Neural-network predictions for materials that may not exist (not first-principles results).

ML-r²SCAN+rVV10 predicts that Ga4SiAs2Se (I-42m) has a predicted energy band gap of 1.20 eV.
ML-r2SCAN meta-GGA gives Y2CoSnP4Rh10 (Pmn21) a predicted energy band gap of 0.00 eV.
ML-r2SCAN meta-GGA gives KAsO3 (#57) a predicted energy band gap of 4.13 eV.
ML-r2SCAN meta-GGA predicts that the Ba-Ca-Ag-Zn compound BaCaAgZn (#38) has a predicted energy band gap of 0.00 eV.
ML-r²SCAN+rVV10 predicts that Nb(AsF6)F4 (P-1) has a predicted energy band gap of 5.51 eV.
ML-vdW-DF3-opt2 predicts that AuS2Br (#20) has a predicted energy band gap of 0.55 eV.
ML-r2SCAN meta-GGA predicts that the Pr-Mg-Hg compound PrMg5Hg2 (#71) (remark: 4f levels left out) has a predicted energy band gap of 0.00 eV.
ML-r2SCAN meta-GGA gives HfPd3N (hafnium palladium nitride) (#221) a predicted energy band gap of 0.00 eV.
ML-r2SCAN meta-GGA predicts that the Zr-Co-Al compound Zr2Co3Al (#131) has a predicted energy band gap of 0.00 eV.
ML-r²SCAN+U+rVV10 gives Cs3Zn2Fe4F19 (cesium zinc iron fluoride) (#42) a predicted energy band gap of 3.34 eV.
ML-vdW-DF-cx predicts that Zr3Bi2Te (Cmcm) has a predicted energy band gap of 0.00 eV.
ML-r2SCAN meta-GGA gives Lu2Ru3Si5 (lutetium ruthenium silicide) (#128) a predicted energy band gap of 0.00 eV.
ML-r2SCAN meta-GGA predicts that RuNi3Ga4 (I4/mmm) has a predicted energy band gap of 0.00 eV.
ML-r2SCAN meta-GGA gives SrAg4Sb2 (strontium silver antimonide) (#166) a predicted energy band gap of 0.00 eV.
ML-r²SCAN+rVV10 predicts that C16H20N10O8Zn (#2) has a predicted energy band gap of 3.10 eV.
ML-r²SCAN+U gives CrMnF4 (C2/m) a predicted energy band gap of 2.08 eV.
ML-r²SCAN+rVV10 predicts that CaMgV2O6F2 (#2) has a predicted energy band gap of 3.55 eV.
ML-r²SCAN+rVV10 predicts that ordered CaTe0.5S0.5 (#194) has a predicted energy band gap of 1.65 eV.
ML-r2SCAN meta-GGA gives BaPdAuAl2 (P4/nmm) a predicted energy band gap of 0.00 eV.
ML-r²SCAN+U gives Cs2RbNp3GeMoO16 (#4) a predicted energy band gap of 1.67 eV.
ML-r2SCAN meta-GGA predicts that Sc6PSe3S2 (#12) has a predicted energy band gap of 0.00 eV.
ML-r²SCAN+rVV10 gives RbAlGaBH8 (#15) a predicted energy band gap of 4.39 eV.
ML-r²SCAN+rVV10 predicts that Rh2Si (rhodium silicide) (#62) has a predicted energy band gap of 0.00 eV.
ML-r²SCAN+rVV10 predicts that FrMgSb6Te2Br17 (#8) has a predicted energy band gap of 1.68 eV.